Values estimated by a neural network for possibly hypothetical materials.

Calculations on CaYZnPt in No. 99 with ML-DFT-r2SCAN yield a bulk modulus K of 65 GPa.
Calculations on Sr3Ru4Ge4 in I-43m with ML-DFT-r2SCAN yield a bulk modulus K of 105 GPa.